These calculated values have been blurred a little, so none is exact

| Compound | Symmetry | System | Method | Remark | Result |
|---|---|---|---|---|---|
| anatase TiO2 | I41/amd | N on O's site next to N on O's site | approximate hybrid DFT (HSE06) | N_O–N_O(+8) has rearranged away from the named sites; N_O–N_O(+8) may not be converged; a level of N_O–N_O may be missing | binding energy of the complex (> 0 is attractive) for (N<sub>O</sub>-N<sub>O</sub>)<sup>8+</sup> formed from N<sub>O</sub><sup>4+</sup> + N<sub>O</sub><sup>4+</sup> 0.48 eV |
| HfSiO4 | I41/amd | P on Si's site next to Ti on Hf's site | approximate hybrid DFT (HSE06) | - | binding energy of the complex (> 0 is attractive) for (P<sub>Si</sub>-Ti<sub>Hf</sub>)<sup>2-</sup> formed from P<sub>Si</sub><sup>-</sup> + Ti<sub>Hf</sub><sup>-</sup> 0.01 eV |
| monoclinic Ga<sub>2</sub>O<sub>3</sub> | - | (Be<sub>Ga</sub> + Be<sub>Ga</sub>) complex | approximate hybrid DFT (HSE06) | - | binding energy of the complex (> 0 is attractive) for neutral defects 0.14 eV |
| alpha-quartz GeO<sub>2</sub> | - | (Hf<sub>Ge</sub> + N<sub>O</sub>) complex | approximate hybrid DFT (HSE06) | - | binding energy of the complex (> 0 is attractive) for Fermi level in the middle of the gap -0.37 eV |
| HfO<sub>2</sub> | Pca2<sub>1</sub> | (Sc<sub>Hf</sub> + Y<sub>Hf</sub>) complex | approximate hybrid DFT (HSE06) | the host may rearrange around Sc_Hf–Y_Hf(0) | binding energy of the complex (> 0 is attractive) for (Sc<sub>Hf</sub>-Y<sub>Hf</sub>)<sup>0</sup> formed from Sc<sub>Hf</sub><sup>0</sup> + Y<sub>Hf</sub><sup>0</sup> 0.65 eV |
| 4H-CSi | P6<sub>3</sub>mc | (Al<sub>Si</sub> + Cl<sub>C</sub>) complex | approximate hybrid DFT (HSE06) | - | binding energy of the complex (> 0 is attractive) for neutral defects 4.03 eV |
| wurtzite GaN | P63mc | Cd on Ga's site next to Li on Ga's site | approximate hybrid DFT (HSE06) | the host may rearrange around Cd_Ga–Li_Ga(0) | binding energy of the complex (> 0 is attractive) for (Cd<sub>Ga</sub>-Li<sub>Ga</sub>)<sup>0</sup> formed from Cd<sub>Ga</sub><sup>0</sup> + Li<sub>Ga</sub><sup>0</sup> 1.24 eV |
| h-BN | P63/mmc | interstitial H next to interstitial H | approximate hybrid DFT (HSE06) | - | binding energy of the complex (> 0 is attractive) for Fermi level in the middle of the gap 2.39 eV |
| zinc blende Si<sub>0.5</sub>Ge<sub>0.5</sub> | F-43m | (B<sub>Si</sub> + V<sub>Si</sub>) complex, ordered arrangement of the alloy atoms | approximate hybrid DFT (HSE06) | B_Si–v_Si(-3) can rearrange into a lower defect; B_Si–v_Si can rearrange into a lower defect; B_Si(-1) can rearrange into a lower defect | binding energy of the complex (> 0 is attractive) for (B<sub>Si</sub>-V<sub>Si</sub>)<sup>3-</sup> formed from B<sub>Si</sub><sup>-</sup> + V<sub>Si</sub><sup>2-</sup> -0.48 eV |
| quartz (O<sub>2</sub>Si) | P3<sub>2</sub>21 | (C<sub>O</sub> + F<sub>O</sub>) complex | approximate hybrid DFT (HSE06) | the host may rearrange around C_O–F_O(+3); C_O–F_O(+3) may not be converged | binding energy of the complex (> 0 is attractive) for (C<sub>O</sub>-F<sub>O</sub>)<sup>3+</sup> formed from C<sub>O</sub><sup>2+</sup> + F<sub>O</sub><sup>+</sup> -1.24 eV |
| baddeleyite (O<sub>2</sub>Zr) | - | (F<sub>O</sub> + Sr<sub>Zr</sub>) complex | approximate hybrid DFT (HSE06) | the host may rearrange around Sr_Zr(0) | binding energy of the complex (> 0 is attractive) for neutral defects 3.82 eV |
| OZn | - | (Li<sub>Zn</sub> + S<sub>O</sub>) complex | approximate hybrid DFT (HSE06) | a level of Li_Zn(0) may be missing; Li_Zn probably holds its hole too weakly here | binding energy of the complex (> 0 is attractive) for neutral defects 0.46 eV |